At the ML-r2SCAN+rVV10 level, P4/mbm Ta3B2(111)/F-43m BeSe(100) (remark: this method failed a lab check) shows a work of separation of 2.09 J/m².

According to ML-r2SCAN+rVV10 with HSE06 band edges, the Fm-3m Al(100)/Pbcn CaB2O4(001) interface, lattice match 2 (remark: this method failed a lab check) has an electron barrier of 2.65 eV.

According to ML-r²SCAN, a (100)-oriented Nb2BiMoIr2 surface [Cmmm, orthorhombic] has a surface energy of 0.94 J/m2.

At the ML-r2SCAN+U and HSE06 level, Sr2ScCu2CoO7 [P-6, hexagonal] shows an electronic permittivity of 4.69.

At the ML-r2SCAN+rVV10 level, Pm-3m LuMg(110)/I4/mcm Ta2B(001), lattice match 3 (remark: this method failed a lab check) shows a work of separation of 3.41 J/m².

According to ML-r2SCAN with HSE06's shift, amorphous 86.4WO3–13.6Na2O (mol%) (remark: a learned potential made the glass; this method failed a lab check) has an estimated Tauc gap of 4.16 eV.

According to ML-r²SCAN, Co2CrGe [P4/mmm, tetragonal] has a phonon-limited resistivity at 300 K of 29.5 μΩ cm.

At the ML-r2SCAN+rVV10 level, Fm-3m CaO(100)/Fm-3m SrS(100) (remark: this method failed a lab check) shows a work of separation of 0.48 J/m².

According to ML-r2SCAN+rVV10, amorphous 27.4In2O3–48.4MgO–24.2ZrO2 (mol%) (remark: a learned potential made the glass) has a density of 5.40 g/cm³.

At the ML-r²SCAN level, amorphous Fe52B27Nb17Ta4 (remark: a learned potential made the glass) shows a density of 8.05 g/cm³.

At the ML-r²SCAN level, BaAgGa [Imm2, orthorhombic] shows a shear modulus of 15.8 GPa.

According to ML-r²SCAN, GaN(0001) with a Pd2Ga overlayer has an interface energy of 1.67 J/m².

At the ML-DD-RSH-CAM level, As vacancy in CdSiAs2 [I-42d] (remark: further charges may be stable) shows a transition level above valence band (+1/0) of 0.40 eV.

At the ML-r2SCAN+rVV10 with HSE06 band edges level, a Cmc21 SrBi2Ta2O9(100)/Fddd SrN6(011) junction shows a valence offset (film less substrate) of -0.74 eV.

According to ML-r2SCAN+rVV10, TlGaZr2Cl8 [P-3m1, trigonal] has an energy of formation of -1.82 eV/atom.

At the ML-r²SCAN level, amorphous Hf67Zr28Nb5 oxide (remark: a learned potential made the glass) shows a static dielectric constant of 20.9.

According to ML-r²SCAN, BaZn8Ge3IrRh3 [P2/m, monoclinic] has a shear modulus of 40.6 GPa.

According to ML-r2SCAN+rVV10, SnSbPH6I3 [Pm, monoclinic] has an energy of formation of -0.19 eV/atom.

At the ML-r²SCAN level, Bi7O3(VO4)5 [C2, monoclinic] (remark: without LO-TO splitting) shows a top optical phonon of 947 cm-1.

At the ML-r²SCAN level, a (111)-oriented Ba2SrPd3O6 surface [Fmmm, orthorhombic] (from the bulk band edges) shows an ionization energy of 4.47 eV.

At the ML-r2SCAN+rVV10 level, a (201)-oriented Ba3ScN3 surface [C2/m, monoclinic] shows an ionization energy of 1.76 eV.

At the ML-r²SCAN level, Zn7Si9Sb16 [P-4, tetragonal] shows a bulk modulus of 56 GPa.

At the ML-HSE06 level, a (01-1)-oriented Sr2Be8SiP8 surface [P-1, triclinic] (from the bulk band edges) shows an ionization energy of 4.48 eV.

At the ML-HSE06 level, a substitutional N impurity at the O site in Cd3SiO5 (tricadmium silicate) [P4/nmm, tetragonal] (remark: further charges may be stable) shows a transition level above valence band (+1/0) of 0.61 eV.

At the ML-r²SCAN level, amorphous Fe48B49C3 (remark: a learned potential made the glass) shows a density of 6.52 g/cm³.

According to ML-r²SCAN, Sr6MgZr(BO3)6 [R-3, rhombohedral] has a mean lattice thermal conductivity with one isotope of each element at 300 K by the Boltzmann equation in r2SCAN of 1.81 W/(m K).

According to ML-r2SCAN with HSE06 band edges, a substitutional Sm impurity at the Hg site in HgBeS2 [I-42d, tetragonal] (in the growth that favours it most) (remark: further charges may be stable) has a formation energy with Fermi level in mid gap of 1.21 eV.

According to ML-r2SCAN+rVV10, a (20-1)-oriented TiAsSe4 surface [C2/m, monoclinic] has a surface energy of 0.20 J/m2.

At the ML-r²SCAN level, In2AsP(001) with a Hf overlayer shows an interface energy of -1.05 J/m².

At the ML-HSE06+SOC level, the junction between InxGa1−xAs (x = 0.875) and In0.3125Al0.6875As0.875Sb0.125 on a (110) GaSb substrate (remark: this method failed a lab check) shows a hole barrier from the first layer into the second of 0.04 eV.

According to ML-r2SCAN+rVV10, amorphous 56.2La2O3–43.8ZrO2 (mol%) (remark: a learned potential made the glass) has a Young's modulus of 90 GPa.

At the ML-r²SCAN level, amorphous Hf85Al11B4 oxide (remark: a learned potential made the glass) shows a static dielectric constant of 17.6.